Learned estimates of DFT results for possibly hypothetical materials (not calculations):

ML-hybrid DFT (HSE06) predicts that H in an interstitial position (H_i) in MgTiO3 [R3c] (remark: further charges may be stable) has an acceptor ionization energy (0/-) of 4.8 eV.
ML-r²SCAN+rVV10 with HSE06 band edges predicts that a Nb atom occupying a Zr lattice site (Nb_Zr) in ZrSnS3 [Pnma] (remark: further charges may be stable) has an acceptor ionization energy (0/-) of 1.2 eV.